Predictions of a model fitted to DFT for materials that may not exist (not simulated directly):

Within ML-HSE06 + SOC, InP/In0.125Ga0.875As0.125Sb0.875 on GaAs0.1875Sb0.8125(001) (remark: this method failed a lab check) is found to have a barrier height for electrons going from InP to In0.125Ga0.875As0.125Sb0.875 of 0.3 eV.
Within ML-HSE06 + SOC, the InAsP (P fraction 0.6875)/AlAsSb (Sb fraction 0.5625) heterojunction, (001) orientation, at the in-plane lattice constant of GaSb (remark: this method failed a lab check) is found to have a barrier height for electrons going from InAs0.3125P0.6875 to AlAs0.4375Sb0.5625 of 0.8 eV.
Li(Cd) in CdSnP2 (I-42d, No. 122) (in the growth regime where the defect forms most readily) was studied in ML-r2SCAN+rVV10 with HSE06 band edges (remark: further charges may be stable), where its midgap formation energy equals 0.6 eV.
S(Cd) in CdAl2S4 (Fd-3m, No. 227) was studied in ML-DFT-HSE06 (remark: further charges may be stable), where its acceptor ionization energy (0/1-) equals 2.0 eV.
A (010)-oriented surface of SrV2O6 (Iba2, No. 45) (from the bulk band edges) was studied in ML-DFT-HSE06, where its IP equals 8.4 eV.
V(Se)^{0} in AgZn2InSe4 (I-42m, No. 121) (Se-rich limit) was studied in ML-r2SCANh, where its E_f equals 2.6 eV.
hexagonal La10Si8O3 (10-10) on cubic Na2Se (111) was studied in ML-r2SCAN+rVV10 (remark: this method failed a lab check), where its work of separation per unit area equals 0.7 J/m^2.
Within ML-DFT-HSE06, Li2UV2S6 (C2/m, No. 12) is found to have a predicted E_gap of 1.4 eV.
Within ML-DFT-r2SCAN, Ag12ZnNb14O42 (P1) (remark: without LO-TO splitting) is found to have a highest Γ-point phonon frequency of 892 cm⁻¹.
Within ML-DFT-HSE06, K3MgZn2PbF13 (I4/mmm, No. 139) is found to have a predicted E_gap of 3.8 eV.
AlTa3O9 (P-6c2, No. 188) (temperature: 300) was studied in ML-DFT-r2SCAN, where its directionally averaged lattice thermal conductivity κl at 300 K for a monoisotopic composition (Peierls–Boltzmann equation, r2SCAN) equals 1.8 W/(m K).
Within ML-RPBE, a (211)-oriented surface of Fe4GaSb12 (Im-3, No. 204) is found to have a DFT-RPBE adsorption energy E_ads of H of 0.0 eV.